Estimates from a network trained on simulations for real and hypothetical materials (not calculations)

| formula | method | free energy of segregation to grain boundaries [eV] |
|---|---|---|
| Cu with Re in solid solution (700 K) | ML-r2SCAN meta-GGA | -0.26 |